Surrogate-model predictions

surrogate DFT (r2SCAN) run on MgO (Fm-3m), Ag migration by the interstitial mechanism, rock-salt, charge +2 finished: migration barrier = 0.96 eV
surrogate DFT (r2SCAN) run on zinc-blende gallium monoarsenide, Ni diffusing interstitially, doubly positive finished: migration barrier = 0.62 eV
ML-predicted DFT (r2SCAN) run on TiN (Fm-3m), Mn migration by the vacancy mechanism, rock-salt, on N's site, paired with a vacancy of N finished: migration barrier = 3.73 eV
ML-predicted DFT (r2SCAN) run on 4H-carborundum, vacancy-assisted diffusion of substitutional W on C sites, singly positive finished: migration barrier = 4.74 eV
ML-DFT (r2SCAN) run on fcc gold, vacancy-assisted diffusion of substitutional Mo on Au sites finished: migration barrier = 1.09 eV
surrogate DFT (r2SCAN) run on TiSi2 (Fddd), Ta migration by the vacancy mechanism, C54, on Si's site, paired with a vacancy of Si finished: migration barrier = 1.88 eV
estimated hybrid DFT (HSE06) run on wurtzite zinc monoxide, Al diffusing interstitially, singly positive finished: migration barrier = 1.1 eV
estimated DFT (r2SCAN) run on SrTiO3 (I4/mcm), Al migration by the interstitial mechanism, tetragonal, charge +3 finished: migration barrier = 1.22 eV
ML-estimated DFT (r2SCAN) run on diamond-cubic elemental silicon, N diffusing interstitially, net charge 0 finished: migration barrier = 1.14 eV
surrogate hybrid DFT (HSE06) run on corundum aluminum(III) oxide, vacancy-assisted diffusion of substitutional Cu on Al sites, net charge -5 finished: migration barrier = 2.22 eV
surrogate DFT (r2SCAN) run on ZnTe (F-43m), C migration by the interstitial mechanism, zinc-blende, charge -2 finished: migration barrier = 0.78 eV
surrogate DFT (r2SCAN) run on Sc2O3 (Ia-3), F migration by the interstitial mechanism, bixbyite, charge +1 finished: migration barrier = 2.31 eV
estimated hybrid DFT (HSE06) run on HfO2 (Pca21), Au migration by the interstitial mechanism, polar orthorhombic, charge 0 finished: migration barrier = 1.26 eV
estimated DFT (r2SCAN) run on orthorhombic disilicon dinitride oxide, I diffusing interstitially, singly positive finished: migration barrier = 0.76 eV
surrogate hybrid DFT (HSE06) run on zinc-blende indium monophosphide, Ge diffusing interstitially, net charge +4 finished: migration barrier = 2.01 eV
ML-predicted DFT (r2SCAN) run on cuprite red copper oxide, Sn diffusing interstitially, net charge +4 finished: migration barrier = 1.04 eV
ML-estimated hybrid DFT (HSE06) run on zircon-type hafnium(IV) silicate, Lu diffusing interstitially, triply positive finished: migration barrier = 1.26 eV
estimated DFT (r2SCAN) run on garnet Y3Al5O12, Sb diffusing interstitially, singly positive finished: migration barrier = 0.74 eV
surrogate DFT (r2SCAN) run on rock-salt tantalum(IV) carbide, vacancy-assisted diffusion of substitutional Fe on C sites finished: migration barrier = 4.02 eV
ML-estimated DFT (r2SCAN) run on BeO (P63mc), Zr migration by the interstitial mechanism, wurtzite, charge +2 finished: migration barrier = 2.11 eV
ML-DFT (r2SCAN) run on zircon-type ZrSiO4, Fe diffusing interstitially, doubly positive finished: migration barrier = 0.48 eV
surrogate DFT (r2SCAN) run on zinc-blende cadmium(II) telluride, C diffusing interstitially, doubly negative finished: migration barrier = 0.86 eV
estimated DFT (r2SCAN) run on zinc-blende gallium(III) antimonide, Si diffusing interstitially, net charge 0 finished: migration barrier = 0.55 eV
estimated DFT (r2SCAN) run on tetragonal zirconium(IV) oxide, Sb diffusing interstitially, net charge +5 finished: migration barrier = 2.82 eV